Machine-learning estimates, not calculations

α-quartz GeO2 (P3121), F on O's site next to interstitial Co; estimated hybrid DFT (HSE06) (remark: shallow levels aren't counted); (2+/+) double donor level above the valence band 2.94 eV
rutile TiO2, N-Se pair (N_O–Se_O); surrogate hybrid DFT (HSE06); binding energy (energy released on pairing) for (N_O–Se_O)⁷⁺ formed from N_O⁵⁺ + Se_O²⁺ 0.42 eV
B4 ZnO, In-Mg pair (In_Zn–Mg_Zn); surrogate hybrid DFT (HSE06); binding energy (energy released on pairing) for Fermi energy at the conduction band edge -0.01 eV
C (Fd-3m), interstitial Cl next to interstitial N; ML-estimated hybrid DFT (HSE06); binding energy (energy released on pairing) for (Cl_i–N_i)⁻ formed from Cl_i⁰ + N_i⁻ 2.69 eV
HfZrO4 (Pc), Cu migration by the interstitial mechanism, ordered ferroelectric, charge -1; ML-predicted DFT (r2SCAN); migration barrier 1.31 eV
alpha-Al2O3 (#167), As-Sc pair (As_O–Sc_Al); estimated hybrid DFT (HSE06) (remark: shallow levels aren't counted); (4+/3+) transition level above the valence band 0.7 eV
hexagonal BeO (#186), V_O-mediated C_O diffusion, wurtzite, -2 charge state; estimated DFT (r2SCAN); migration barrier 5.23 eV
tetragonal SrTiO3 (I4/mcm), Ba on Sr's site next to Ge on Sr's site; estimated hybrid DFT (HSE06) (remark: shallow levels aren't counted); (2+/0) transition level above the valence band 2.3 eV
4H-SiC, P-vacancy pair (P_Si–V_Si); ML-predicted hybrid DFT (HSE06); binding energy (energy released on pairing) for (P_Si–V_Si)²⁻ formed from P_Si⁺ + V_Si³⁻ 1.6 eV
cubic BAs (#216), Li-Lu pair (Li_B–Lu_B); ML-estimated hybrid DFT (HSE06); binding energy (energy released on pairing) for neutral pair from neutral constituents 0.69 eV
cubic ZnSe (#216), V_Zn-mediated Sn_Zn diffusion, zinc-blende, -2 charge state; ML-estimated DFT (r2SCAN); migration barrier 1.6 eV
monoclinic ZrO2 (P21/c), W on Zr's site next to interstitial Fe; surrogate hybrid DFT (HSE06) (remark: shallow levels aren't counted); (0/-) acceptor level below the conduction band 0.57 eV
GaN (P63mc), Sc migration by the interstitial mechanism, wurtzite, charge +1; ML-hybrid DFT (HSE06); migration barrier 1.76 eV
cubic Si (#227), Sc_i diffusion, diamond-cubic, +1 charge state; ML-estimated DFT (r2SCAN); migration barrier 1.57 eV
2H-AlN, C-H pair (C_i–H_i); surrogate hybrid DFT (HSE06); binding energy (energy released on pairing) for (C_i–H_i)⁻ formed from C_i⁰ + H_i⁻ 2.15 eV
β-Ga2O3, Hf-Ni pair (Hf_Ga–Ni_i); surrogate hybrid DFT (HSE06); binding energy (energy released on pairing) for neutral pair from neutral constituents 0.05 eV